GaSb/In0.375Al0.625As0.4375Sb0.5625 heterostructure (substrate: ZnTe(110)) | ML-HSE06+SOC (remark: this method failed a lab check) | electron barrier from the first layer into the second: 0.1 eV